Estimates, from a fitted model

Columns: ML-estimated E_g [eV]; ML-estimated incompressibility [GPa]; ML-estimated static dielectric constant; ML-estimated thermal conductivity [W/(m K)]; ML-estimated highest zone-centre phonon frequency [wavenumbers]
Ho₂HfO₅: 5.32, 150, 13.0, 4.36, 737
Sr₃Si₂O₇: 6.51, 90, 8.8, 2.41, 994
Li2Si2Hg3Se8: 2.00, 35, 13.9, 0.66, 473
Tl2In0.2Al0.8GaTe4: 1.09, 23, 24.6, 0.453, 319
RbCo2BBr2O3: 3.77, 27, 5.2, 2.24, 1149
Cs2Se: 3.26, 14, 7.3, 0.78, 102
Sr₆GaRu₃N₃O₁₈: 1.15, 110, 13.6, 1.59, 1083
Ca2Er4Mn6P2O15: 2.96, 130, 16.7, 2.20, 762
BaI1.6Cl0.4: 5.55, 23, 9.0, 0.76, 125
Ba₃LaIn₃O₉: 3.47, 110, 24.4, 1.87, 653
Cs₂MgTe₁.₉₄As₀.₀₆: 2.88, 15, 7.7, 0.58, 246
Rb2SnBr3F3: 3.29, 16, 7.1, 0.81, 449
LiCdInTeSe₂: 2.08, 37, 9.4, 1.49, 331
BaGd₂Ag₃Se₅: 1.66, 53, 16.7, 0.59, 204
K₂Sn₂Cd₃S₈: 2.49, 23, 9.6, 1.02, 371
Si₀.₂Ge₀.₈Ru: 0.18, 180, 46.7, 4.71, 393